Values estimated by a neural network (not calculations).

formula, functional, density ρ [g cm⁻³]
glassy S49As24Si17Ge10, an ML model of a learned potential, 2.61